Estimated by a model fitted to DFT

surrogate HSE06 run on CaF2 (Fm-3m), substitutional gallium on the calcium sublattice paired with sodium at a calcium site finished: pair binding energy at total charge 0 = 0.58 eV
ML-HSE06 run on zinc-blende BAs, P on B's site next to Si on As's site finished: binding energy evaluated at the valence band's top = 1.43 eV
ML-HSE06 run on Hf0.5Zr0.5O2 in hafnia's polar orthorhombic form, with Hf and Zr in alternate (001) planes, N replacing an O atom paired with Ti on the Zr site finished: binding energy of the complex formed via N_O(-1) + Ti_Zr(0) → N_O–Ti_Zr(-1) = 0.21 eV
surrogate HSE06 run on InGaZnO4 (P2/m), complex of Sb in place of one In atom and a Co interstitial, an ordered alloy finished: binding energy (positive if they attract) (Sb_In(+2) + Co_i(+1) → Sb_In–Co_i(+3)) = -0.78 eV